These calculated values have been blurred a little, so none is exact

Compound & Symmetry & Case & Theory & Remark & Result \\
\hline
A-La2O3 & - & single La vacancy next to a vacant O site & approximate HSE06 & v_La–v_O(-5) may not be converged & complex binding energy with E_F at the conduction band's bottom -0.89 eV \\
wurtzite GaN & - & diffusing Co interstitials, q = +1, unpaired electrons: 2 & approximate HSE06 & - & migration enthalpy (within the (0 0 1) plane) 1.22 eV \\
monoclinic HfO2 & - & W on Hf's site next to interstitial H & approximate HSE06 & - & +3/+2 level, VBM-referenced 2.35 eV \\
α-quartz SiO2 & - & single O vacancy in the first coordination shell of the F-on-O substitution & approximate HSE06 & F_O–v_O(+3) may not be converged & +3/+1 level relative to the VBM 1.97 eV \\
monoclinic ZrO2 & - & Cl_O-Ge_Zr complex & approximate HSE06 & - & stabilization energy of the pair in Cl_O(+1) + Ge_Zr(0) → Cl_O–Ge_Zr(+1) 1.32 eV \\
ZnSe & - & diffusing Na interstitials in charge state +1, zinc-blende & approximate r2SCAN & - & energy barrier for diffusion (excluding formation) (in all three dimensions) 0.55 eV \\
bixbyite In2O3 & - & Zn on In's site next to Zn on In's site & approximate HSE06 & - & binding energy (positive if they attract) (between neutral defects) 1.83 eV \\
HfSiO4 & I41/amd & complex of the B_Si substitutional defect and a single P atom replacing Si at nearest-neighbour separation & approximate HSE06 & - & thermodynamic charge transition level (0/-2) from the valence band 5.99 eV \\
2H-MoS2 & P63/mmc & nearest-neighbor pair of a Mo vacancy and F in place of one S atom & approximate HSE06 & - & binding energy with pair and constituents neutral 2.7 eV \\
diamond cubic Si & Fd-3m & In on Si's site next to interstitial Co & approximate HSE06 & - & stabilization energy of the pair in In_Si(-1) + Co_i(+1) → In_Si–Co_i(0) 0.35 eV \\
HfZrO4 & Pc & V_Hf-H_i complex, an ordered alloy & approximate HSE06 & v_Hf can rearrange into a lower defect & binding energy of the pair in charge state -1 2.07 eV \\
4H-SiC & P63mc & B on Si's site next to interstitial C & approximate HSE06 & - & binding energy for B_Si(-1) + C_i(0) → B_Si–C_i(-1) 1.9 eV \\
wurtzite ZnO & - & 1NN complex of Ag on the Zn sublattice with a vacancy left by a missing O atom & approximate HSE06 & - & location of ε(+2/+1) above the valence band edge 0.78 eV \\
alpha-Al2O3 & R-3c & fluorine substituting for oxygen paired with a hydrogen interstitial & approximate HSE06 & a lower state of F_O–H_i(+3) may be missing & transition level above valence band (+3/+2) 0.01 eV \\
Ge-I & - & V_Ge-H_i pair & approximate HSE06 & - & position of the -2/-3 level above the VBM 0.61 eV \\
beta-Si3N4 & P63/m & nearest-neighbor pair of the N vacancy and Si at a N site & approximate HSE06 & - & reaction energy gain for Si_N(+1) + v_N(0) → Si_N–v_N(+1) 1.73 eV \\